Estimated by a model fitted to DFT

At the estimated r2SCAN+rVV10 level, an A15 Cr$_{3}$Si(110)/cubic SnTe(110) stack (remark: this method failed a lab check: work of separation) shows an ideal work of separation (W$_{sep}$) of 3.26 J m-2. At the estimated r2SCAN+rVV10 level, a tetragonal TiAl$_{3}$(001)/cubic ZrOS(100) stack (remark: this method failed a lab check: work of separation) shows an ideal work of separation (W$_{sep}$) of 2.04 J m-2. According to estimated r2SCAN+rVV10, an orthorhombic Ru$_{4}$Si$_{3}$(001)/fcc Cu(100) stack has an ideal work of separation (W$_{sep}$) of 3.48 J m-2. At the estimated r2SCAN+rVV10 level, a tetragonal Bi$_{2}$O$_{2}$Se(101)/trigonal BaMg$_{2}$P$_{2}$(0001) stack shows an ideal work of separation (W$_{sep}$) of 0.99 J m-2. At the estimated r2SCAN+rVV10 level, a cementite-type Cr$_{3}$C(010)/bcc Li(110) stack shows an ideal work of separation (W$_{sep}$) of 2.43 J m-2. According to estimated r2SCAN+rVV10, a cubic CaO(100)/cubic RuSi(100) stack has an ideal work of separation (W$_{sep}$) of 1.49 J m-2. At the estimated r2SCAN+rVV10 level, a hexagonal Ti$_{2}$InN(0001)/loellingite FeAs$_{2}$(001) stack (remark: this method failed a lab check: work of separation) shows an ideal work of separation (W$_{sep}$) of 4.61 J m-2. According to estimated r2SCAN+rVV10, a fcc Co(100)/monoclinic Hf$_{2}$Te(100) stack has an ideal work of separation (W$_{sep}$) of 2.97 J m-2. At the estimated r2SCAN+rVV10 level, Fddd TiGe2(111) on I4/mmm Rb2HgO2(001) (remark: this method failed a lab check: work of separation) shows an ideal work of separation (W$_{sep}$) of 0.39 J m-2. According to estimated r2SCAN+rVV10, a tetragonal TiAl(001)/tetragonal Cr$_{5}$B$_{3}$(112) stack has an ideal work of separation (W$_{sep}$) of 5.43 J m-2. At the estimated r2SCAN+rVV10 level, a trigonal Ta$_{2}$C(10-10)/α-Cr$_{2}$O$_{3}$(10-11) stack (remark: this method failed a lab check: work of separation) shows an ideal work of separation (W$_{sep}$) of 3.84 J m-2. At the estimated r2SCAN+rVV10 level, R-3m RbHoO2(0001) on R3m ZrCl2(0001) shows an ideal work of separation (W$_{sep}$) of 0.18 J m-2. At the estimated r2SCAN+rVV10 level, a cubic ScPd$_{3}$(100)/tetragonal Ni$_{3}$P(110) stack shows an ideal work of separation (W$_{sep}$) of 3.13 J m-2. According to estimated r2SCAN+rVV10, a cubic LuRh$_{2}$(111)/orthorhombic ZnSiN$_{2}$(100) stack (remark: this method failed a lab check: work of separation) has an ideal work of separation (W$_{sep}$) of 2.79 J m-2. According to estimated r2SCAN+rVV10, a cubic HfN(100)/C15 PrMg$_{2}$(111) stack has an ideal work of separation (W$_{sep}$) of 1.84 J m-2. At the estimated r2SCAN+rVV10 level, Fm-3m ZrC(100) on P-3m1 CaCd2As2(10-11) (remark: this method failed a lab check: work of separation) shows an ideal work of separation (W$_{sep}$) of 0.85 J m-2.